Approximate values from a learned model for possibly hypothetical materials (not calculations).

Calculations on Rb₂NpScInCl₁₁ (Pc) with ML-r2SCAN+rVV10 yield an effective hole mass of 45 m_0.